Predictions of a model fitted to DFT for materials that may not exist (not first-principles results):

amorphous Zr63Sn29Ga8 oxide by ML-r2SCAN+rVV10 (remark: a learned potential made the glass) -> density ρ 5.77 g/cc
amorphous Ge29Te41Se30 by ML-r2SCAN+rVV10 (remark: a learned potential made the glass) -> density ρ 4.91 g/cc